Compound & Space group & System & Method & Remark & Result \\
\hline
Ba₆PdP₂ & C2/m & (010) slab & ML-r2SCAN meta-GGA & - & workfunction 2.2 eV \\
a-Ge₃₃Sb₂₅Se₄₂ & - & - & ML-r2SCAN+rVV10 & a learned potential made the glass & modulus of elasticity in tension 29 GPa \\
CaZnO₂ & P3₁21 & neutral oxygen vacancy, O-rich & ML-r2SCAN meta-GGA & - & E_form 4.6 eV \\
palladium & - & isolated Ir impurity & ML-r2SCAN meta-GGA & - & impurity solution energy relative to its pure element 0.5 eV \\
Sr₄SiAs₄ & C222₁ & - & ML-r2SCAN meta-GGA & - & high-frequency dielectric constant ε_∞ 8 \\
Fe3OsP4 & Pm & - & ML-r2SCAN meta-GGA & - & incompressibility 174 GPa \\
diiron arsenide & P6̄2m & - & ML-r2SCAN meta-GGA & - & intrinsic resistivity at 300 K 83 uOhm cm \\
melt-quenched amorphous 58.2ZrO2–24.8Nb2O5–17Bi2O3 (mol%) & - & - & ML-r2SCAN+rVV10 & a learned potential made the glass & modulus of elasticity in tension 88 GPa \\